Machine-learning estimates, not calculations

alpha-quartz SiO2 [P3221], N_O-O_i pair by ML-predicted HSE06 (remark: shallow levels aren't counted) => position of the +2/+1 level above the VBM 0.43 eV
zinc-blende ZnSe [F-43m], C_Se substitution paired with a missing Se atom by estimated HSE06 (remark: shallow levels aren't counted) => transition level above valence band (+2/+1) 0.04 eV